* Al₀.₅Ga₀.₅As₀.₈₁₂₅Sb₀.₁₈₇₅/InAs₁₋ₓPₓ (x = 0.0625) heterojunction (substrate: GaSb(001)): ML-HSE06+SOC (remark: this method failed a lab check) VBM of the first layer relative to the second layer 0.2 eV
* triclinic AgTi₂ZnO₆ (P1, #1): ML-r2SCAN+U mh* 5 mₑ